Properties predicted by machine learning for possibly hypothetical materials (not calculations)

When rhombohedral Al₂Ni₇Ba₃ [R3̄m] is calculated with ML-r2SCAN, the universal anisotropy index is 0.7.

We ran ML-r2SCAN on hexagonal Ba₂Ge₃Al₆ [P6̄2m] and found that its daylight through a 10 nm film is 15 %.

When tetragonal NiCoYSi₂ [I4̄m2] is calculated with ML-r2SCAN, the Young's modulus is 237 GPa.

We ran ML-r2SCAN on orthorhombic Ru₂LaGeO [Cmcm] and found that its bulk over shear modulus is 2.5.

When Ba2BeFeBi2Sb5Te5 [I4mm] is calculated with ML-r²SCAN+U shifted to the HSE06 gap, the efficiency of an ideal solar cell 0.5 μm thick by direct absorption is 13 %.

When Nb2Co3Zn3 [P-6m2] is calculated with ML-r2SCAN, the Debye temperature is 359 K.

When (OI3)(NI6) [Pmm2] is calculated with ML-HSE06, the predicted least direct gap is 1.4 eV.

When trigonal Fe₅ZnZr₁₁C₆O₂ [P3̄m1] is calculated with ML-r2SCAN, the magnetisation is 0.00 T.

We ran ML-PBEsol on hexagonal Sn₃Zr₆C₄ [P6̄m2] and found that its magnetic moment is 0.00 μB per atom.

We ran ML-r2SCAN on Ba14SrIr [Imm2] and found that its absorption of a small sphere in water (400 to 700 nm) is 43 μm²/μm³.

We ran ML-HSE06 on orthorhombic Ga₂MgP₂S [Cmc2₁] and found that its predicted least direct gap is 2.9 eV.

When orthorhombic FeAgPO₄ [Pnma] is calculated with ML-r²SCAN+U shifted to the HSE06 gap, the birefringence at long wavelengths is 0.019.